These calculated values have been blurred a little, so none is exact

| Formula | System | Functional | Remark | Result |
|---|---|---|---|---|
| orthorhombic NiSi | vacancy-assisted diffusion of substitutional Au on Ni sites | approximate r2SCAN | - | migration barrier E_m in the [0 1 0] direction 2.64 eV |
| rutile SnO2 | Si_{i} migration, net charge +4 | approximate r2SCAN | In r2SCAN a form with the displaced host atom further from the guest, or the host further rearranged, lies up to 0.2 eV below the lowest compact form | migration barrier E_m in the [0 0 1] direction 0.27 eV |
| WC-type TaN | vacancy-assisted diffusion of substitutional Ti on Ta sites | approximate r2SCAN | - | migration barrier in the (0 0 1) plane 3.89 eV |
| orthorhombic YF3 | B_{i} migration, triply positive | approximate r2SCAN | - | migration barrier E_m in the [0 1 0] direction 0.84 eV |